The standard ML-estimated thermal conductivity k of Ga2Ca3P4 is 2.9 W/(m K).
The standard ML-estimated thermal conductivity k of EuAg0.01Cu0.99Sb is 2.8 W/(m K).
The standard ML-estimated thermal conductivity k of Sc2BaSiO6 is 2.0 W/(m K).
The standard ML-estimated thermal conductivity k of InBi0.04Sb0.96 is 4.2 W/(m K).
The standard ML-estimated thermal conductivity k of TmAsRh is 2.1 W/(m K).
The standard ML-estimated thermal conductivity k of LiBiW2O8 is 2.4 W/(m K).